Properties predicted by machine learning for known or invented materials (not first-principles results):

formula	theory	remark	conduction band offset ΔE_c (positive if lower in the first layer) [eV]
interface of AlSb with In0.0625Al0.1875Ga0.75Sb, strained to GaSb (001)	ML-HSE06 + SOC	this method failed a lab check	-0.31
In0.6875Ga0.3125As0.8125P0.1875/Al0.9375Ga0.0625As0.875Sb0.125 on GaAs(001)	ML-HSE06 + SOC	this method failed a lab check	0.54